Within ML-r²SCAN with HSE06 band edges, antisite Hf on the O sublattice in Sc2Hf2O7 in #12 (at the chemical potential limit most favorable to the defect) (remark: further charges may be stable) is found to have a defect formation energy with EF halfway between the VBM and CBM of 0.95 eV.
Br on S's site in BS2 in P21/c (in the growth that favours it most) was studied in ML-r²SCAN+rVV10 with HSE06 band edges (remark: further charges may be stable), where its defect formation energy with EF halfway between the VBM and CBM equals 2.40 eV.
Interstitial H in AgTaP2O6(P2O7) in P212121 was studied in an ML model of the study of a defect (r²SCAN, against HSE06's band edges, with one trapped carrier's self-interaction removed) (remark: further charges may be stable), where its defect formation energy for a midgap Fermi level, minimized over the allowed atomic chemical potentials equals 0.66 eV.
Mn on the Mg site in magnesium metastannate (MgSnO3) in #148 (at the chemical potential limit most favorable to the defect) was studied in ML-r²SCAN with HSE06 band edges (remark: further charges may be stable), where its defect formation energy with EF halfway between the VBM and CBM equals -0.68 eV.
Within ML-r²SCAN with HSE06 band edges, Se on the O site in Hf3ZrO8 in #1 (at the chemical potential limit most favorable to the defect) (remark: further charges may be stable) is found to have a defect formation energy with EF halfway between the VBM and CBM of 2.84 eV.
Within an ML model of the study of a defect (r²SCAN+rVV10, against HSE06's band edges), a Mg interstitial defect in MoSBr in #216 (remark: further charges may be stable) is found to have a defect formation energy for a midgap Fermi level, minimized over the allowed atomic chemical potentials of 2.70 eV.
Rh on Ti's site in Sr2TiO4 in I4/mmm was studied in an ML model of the study of a defect (r²SCAN, against HSE06's band edges) (remark: further charges may be stable), where its defect formation energy for a midgap Fermi level, minimized over the allowed atomic chemical potentials equals -0.26 eV.
Within ML-r²SCAN with HSE06 band edges, La on Sr's site in SrSiO3 in C2/c (in the growth that favours it most) (remark: further charges may be stable) is found to have a defect formation energy with EF halfway between the VBM and CBM of -1.08 eV.